Q: What does ML-r2SCAN and r2SCAN+rVV10 give for monoclinic UTl4Sn2TeS8 (P2/m)?
A: The ε(0) is 27.4.